Predictions of a model fitted to DFT for known or invented materials (not first-principles results)

ML-r2SCAN+rVV10 run on bilayer SnHBr (remark: this method failed a lab check) finished: work of separation = 0.267 J/m²
ML-r2SCAN+rVV10 run on two-layer Sr2AgO2I2 slab (remark: this method failed a lab check) finished: work of separation = 0.267 J/m²